Machine-learning estimates for real and hypothetical materials

AlB3C3 (P21/c)
functional: ML-DFT-r2SCAN
r2SCAN electronic dielectric constant: 7.33